Source of all values: a machine-learned model estimating the named method's output, not calculations or measurements. Some random noise has been added.

With the estimated r²SCAN functional, the work of separation for In(101) deposited over 9.5 atoms/nm² of Cr on B-terminated MgB2(0001) (aluminium diboride structure) (remark: not checked against measurements) works out to about 2.5 J/m².
We report the estimated r²SCAN relaxed work of adhesion for Ag(111) bonded to TaN(10-11) (ε-TaN structure) with Mn impurities at 6.6e14 cm⁻² in between (remark: not checked against measurements) as about 1.8 J/m².
In the case of one S atom in place of a host Si atom in the interfacial region of Mg/SiGe(001) (remark: an idealized interface), the segregation energy (dopant energy at the best interface site minus that inside the semiconductor) from estimated r²SCAN is -4.59 eV.
Question: For the first-neighbour pair formed by the Al adatom and the N adatom in single-layer MoSe2, what is the neutral binding energy (referenced to the two isolated neutral defects, positive if pairing is favoured) in estimated HSE? Answer: 1.7 eV.
Estimated HSE puts the binding energy (positive if they attract) (between neutral defects) for the La–Cr complex ($\mathrm{La_{Si}}$–$\mathrm{Cr_{i}}$) in silicon (Si) at 2.3 eV.
Next is the (V$_{O}$–Pd$_{Hf}$) defect complex in zircon-type hafnium(IV) silicate, where estimated HSE puts the binding energy (positive if they attract) (between neutral defects) at 5.3 eV.
For C_N-S_i in aluminum nitride (AlN), we find the estimated HSE association energy (neutral pair from neutral constituents, > 0 is attractive) to be 2.4 eV.
In the estimated HSE description of a complex of a Ta interstitial defect and a Zr interstitial defect in 3C-silicon carbide, the binding energy (positive if they attract) (between neutral defects) is 2.78 eV.
At the estimated HSE level, the complex binding energy (energy released on pairing) for neutral defects for the (Pd_Zn + H_i) complex in cubic ZnTe is 1.68 eV.
Modelling an extra Ru atom between lattice sites at an interface site in the Hf5Ge3/Si(110) stack (remark: an idealized interface) with estimated r²SCAN, one finds that the interface segregation energy (lowest-energy interface site minus semiconductor bulk site) is -3.3 eV.
Estimated r²SCAN | an interface between Zr3Si2 and Ge(110) containing an interstitial Ag atom (remark: an idealized interface) | segregation energy per atom (most stable interface position minus a position inside the semiconductor) | -1.37 eV
For reference, the estimated r²SCAN segregation energy per atom (most stable interface position minus a position inside the semiconductor) for the Zr_i defect at the AuZn/Ge(001) interface (remark: an idealized interface) is -2.40 eV.
Estimated r²SCAN puts the bulk-to-interface transfer energy (dopant energy at the best interface site minus that in the semiconductor) for one C atom in an interstitial position at the interface of Si(001) with an overlayer of LaGa2 (relaxed from COD 8101139) (remark: an idealized interface) at about -1.8 eV.
Method: estimated r²SCAN; property: bulk-to-interface transfer energy (dopant energy at the best interface site minus that in the semiconductor); structure: an interstitial Mo atom at the YTe (relaxed from COD 9008769)/SiGe(110) interface (remark: an idealized interface); value: -1.07 eV.
Within the estimated HSE approximation, the E<sub>b</sub> (positive if bound) for neutral defects for Br on N's site next to interstitial Cl in BN (F-43m) takes the value about 3.4 eV.
Going by estimated HSE, the binding energy (positive if they attract) (between neutral defects) for a gold–manganese defect pair (Au_i–Mn_i) in zinc-blende SiGe (#216, modeled as an ordered alloy) should be about 1.06 eV.
Within estimated r²SCAN+rVV10, the work of adhesion (energy per area to part the interface into relaxed surfaces, leaving the impurity where the energy is lower) for the RuAl(110)/W2C(101) (ζ-Fe2N structure) interface after the addition of H at 1/4 monolayer coverage (remark: this method has passed no lab check, and failed one on pairs that react) comes to 3.7 J/m².
